- ZnGa2Se4 (I-4), (110) surface, from the bulk band edges: ML-r²SCAN E_vac − E_VBM 6.5 eV